At the ML-r²SCAN level, Sr2Pr4Si3S3O12 in #1 shows a static dielectric constant of 14. According to ML-r²SCAN, Ca4Mo2O9 in #165 has a static dielectric constant of 17. According to ML-r2SCAN+D4, Cd(H2AsO2)2 in #15 has a static dielectric constant of 5.7. At the ML-r²SCAN level, BaMgGe2O6 in C2/c shows a static dielectric constant of 10. According to ML-r2SCANh, CdAl2O4 in #227 has a static dielectric constant of 9. According to ML-HSE, SO2Cl2 in #43 has a static dielectric constant of 3.9. At the ML-r2SCAN and PBEsol+U level, La3CCrS7 in #2 shows a static dielectric constant of 17. According to ML-r2SCAN, with HSE06's ε∞, CaLa2O4 in I-42d has a static dielectric constant of 34.